Please note that all values here are machine-learned estimates of the indicated method's results, not actual calculations or measurements. Some random noise has been added.

The estimated r2SCAN number for the relaxed separation work of the Ru(0001)/rutile-type SnO2(110) boundary decorated with S at an areal density of 6.2 nm^-2 (remark: not checked against measurements) is about 0.2 J/m².
When the Ir(111)/Ta2O5(111) (B-type pentoxide structure) interface after the addition of 2.0 atoms of Cl per square nanometre (remark: not checked against measurements) is treated with estimated r2SCAN, the interfacial work of separation (both surfaces relaxed, impurity retained by the one that binds it more strongly) is 0.0 J/m².
According to estimated r2SCAN, the interfacial work of separation for O-ended PtCoO2(0001) (delafossite structure) coated with Ni(001), with 8.3 atoms/nm² of Ti at the boundary (remark: not checked against measurements) equals about 2.5 J/m².
As for the Pt(001)/TiSi2(001) (C54 structure) interface after the addition of N at an areal density of 4.3 nm^-2 (remark: this method has passed no lab check, and failed one on pairs that react), the relaxed work of adhesion with estimated r2SCAN+rVV10 comes out at 3.97 J/m2.
For Au(111) on corundum-type Ga2O3(11-20) with Ti at an areal density of 3.9 nm^-2 between them (remark: this method failed a lab check: a work of adhesion's change between two substrates), the separation energy per unit area (after relaxation, impurity kept on the side that minimizes the energy) at the estimated r2SCAN+rVV10 level of theory is 1.9 J/m².
For the relaxed separation work of the W(110)/wurtzite-type ZnO(10-10) junction incorporating an amount of H equivalent to 1/2 ML (remark: this method failed a lab check: a work of adhesion's change between two substrates), estimated r2SCAN+rVV10 yields about 1.63 J/m².
